Values estimated by a neural network (not calculations).

ML-DFT-r2SCAN run on trigonal VRuRh (P3m1, No. 156) finished: current spin polarization = 1 %
ML-DFT-r2SCAN run on tetragonal Y2Mo2GeSi (P4mm, No. 99) finished: elastic stiffness C12 = 121 GPa
ML-r2SCAN with spin–orbit coupling run on tetragonal Fr2KZrOF5 (I4mm, No. 107) finished: E_g (r2SCAN+SOC) = 5.24 eV
ML-r2SCAN+U run on rhombohedral Ni3Ga6TeO15 (R3c, No. 161) finished: magnetic moment per atom = 0.001 μ_B/atom